Machine-learning estimates, not calculations

At the estimated HSE06 level, the In_Sc-Te_O associate in bixbyite scandium sesquioxide (remark: shallow levels aren't counted) shows a transition level (2+/0) above Ev of 1.87 eV.